Machine-learning estimates, not calculations

cubic LuRh2(111)/orthorhombic MoO3(100) interface by ML-r2SCAN+rVV10 (remark: this method failed a lab check: work of separation) → work of separation 3.6 J m-2
R-3m Ti8C5(01-12) on Fm-3m Rh(100) by ML-r2SCAN+rVV10 → work of separation 4.7 J m-2
perovskite Ti3AlN(110)/orthorhombic Pt2Ge3(201) interface by ML-r2SCAN+rVV10 → work of separation 4.2 J m-2
P42/mnm IrO2(110) on P42/mnm RuIn3(001) by ML-r2SCAN+rVV10 (remark: this method failed a lab check: work of separation) → work of separation 2.1 J m-2
trigonal SiTe2(0001)/β′-TaRu(110) interface by ML-r2SCAN+rVV10 → work of separation 2.8 J m-2
Na(110) on V-ended V3Si(111) (A15 structure) by ML-r2SCAN+rVV10 (remark: this method has passed no lab check, and failed one on pairs that react) → work of separation 1.3 J m-2
D022 NbGa3(001)/orthorhombic Sr2Ta2O7(010) interface by ML-r2SCAN+rVV10 (remark: this method failed a lab check: work of separation) → work of separation 1 J m-2